This document contains no calculations or measurements, only machine-learned estimates of what each named method would give. Some random noise has been added.

Surrogate HSE | interstitial Mo next to interstitial Zr in diamond cubic Si (Fd-3m) | binding energy (positive if they attract) (between neutral defects) | 0.9 eV
As for a pair made of a Be substitutional on Si and a vanadium substitutional on Ge in zinc-blende SiGe (an ordered alloy), the binding energy Eb for neutral defects (positive = bound) with surrogate HSE comes out at 1.3 eV.
For the vacancy-Mn pair (V_Ge–Mn_Si) in zinc-blende SiGe (ordered arrangement of the alloy atoms), we find the surrogate HSE binding energy of the complex for neutral defects (energy released on pairing) to be 1.6 eV.
Turning to S on Si's site next to interstitial Cr in zinc-blende SiGe (F-43m, an ordered alloy), the surrogate HSE binding energy Eb (energy released on pairing) for neutral defects amounts to about 0.73 eV.
Based on surrogate HSE, the binding energy of the complex for neutral pair from neutral constituents (positive = bound) for a substitutional Nb impurity neighboring a substitutional Se impurity in Ge is estimated at 1.3 eV.
With surrogate HSE, the total binding energy (fully separated minus clustered, neutral charge states throughout) for a monovacancy with three S and one Al substituted in its first shell in diamond-cubic Ge (Fd-3m) is about 6.63 eV.
For a defect pair of the Ta interstitial and a Pd substitutional on Si in zinc-blende SiGe (modeled as an ordered alloy), the surrogate HSE binding energy (positive if they attract) (between neutral defects) is about 2.0 eV.
For the binding energy Eb for neutral pair from neutral constituents (energy released on pairing) of As on Si's site next to interstitial Pd in diamond cubic Si (Fd-3m), surrogate HSE yields 0.5 eV.
For the cobalt-silver pair (Co_i–Ag_i) in diamond cubic Si, the binding energy (positive if they attract) (between neutral defects) expected from surrogate HSE is 0.7 eV.
For reference, the surrogate HSE complex binding energy for neutral pair from neutral constituents (positive means attraction) for the copper–iron complex (Cu_Ge–Fe_Ge) in germanium is 0.0 eV.
Checked the surrogate HSE total complex binding energy (summed formation energies of the neutral constituents minus that of the neutral cluster) for a single TeAs3V defect in diamond-cubic Ge (Fd-3m) and got 7.39 eV.
This section concerns a single Nb interstitial attached to the B3V cluster in diamond cubic Si (Fd-3m), whose attachment energy (one extra neutral interstitial joining a neutral cluster, positive if bound) in surrogate HSE is 3.94 eV.
Entry for a monovacancy with two Sn and one Ga substituted in its first shell in diamond-cubic Ge (remark: all defects neutral): surrogate HSE total binding energy = 2.0 eV.
With surrogate HSE, the sequential binding energy (energy with which the preformed neutral cluster holds one further neutral interstitial) for a monovacancy with two Sb substituted in its first shell in Si with one Fe atom in an interstitial position attached is about 3.1 eV.
The surrogate HSE number for the binding energy (neutral pair from neutral constituents, isolated defects minus complex) of the Zr_Si–Ag_i center in zinc blende Si0.5Ge0.5 (ordered alloy) is 2.14 eV.
The binding energy (positive if they attract) (between neutral defects) for the (V_Ge + Cu_i) complex in diamond-cubic Ge (Fd-3m), according to surrogate HSE, is 2.8 eV.
